MgBeS2 (#122) by ML-r²SCAN (remark: without LO-TO splitting) → highest-frequency Γ mode without LO–TO splitting 528 cm-1
SrCu(SeO3)2 (#15) by ML-r²SCAN (remark: without LO-TO splitting) → highest-frequency Γ mode without LO–TO splitting 850 cm-1
AlAsO3 (#148) by ML-r2SCAN+rVV10 (remark: without LO-TO splitting) → highest-frequency Γ mode without LO–TO splitting 822 cm-1
LiGdW2O8 (#2) by ML-r2SCANh (remark: without LO-TO splitting) → highest-frequency Γ mode without LO–TO splitting 960 cm-1
K2Ac2Ti3O10 (#139) by ML-r²SCAN (remark: without LO-TO splitting) → highest-frequency Γ mode without LO–TO splitting 827 cm-1
CaPb2O2Br2 (#1) by ML-r2SCANh (remark: without LO-TO splitting) → highest-frequency Γ mode without LO–TO splitting 509 cm-1
Li2TaNi3HgP2O12 (#62) by ML-r2SCAN+U (remark: without LO-TO splitting) → highest-frequency Γ mode without LO–TO splitting 1114 cm-1
NiMnFeS3 (#11) by ML-r2SCAN+rVV10 (remark: without LO-TO splitting) → highest-frequency Γ mode without LO–TO splitting 369 cm-1
Cs3MoO(SH)S3 (#31) by ML-r2SCAN+rVV10 (remark: without LO-TO splitting) → highest-frequency Γ mode without LO–TO splitting 2661 cm-1
Be6Cu6Ge3IrO17 (P4/mmm) by ML-r²SCAN (remark: without LO-TO splitting) → highest-frequency Γ mode without LO–TO splitting 927 cm-1
Sr2AuReO6 (#14) by ML-r2SCANh (remark: without LO-TO splitting) → highest-frequency Γ mode without LO–TO splitting 847 cm-1
Ti3O4F4 (C222) by ML-r2SCAN+U (remark: without LO-TO splitting) → highest-frequency Γ mode without LO–TO splitting 868 cm-1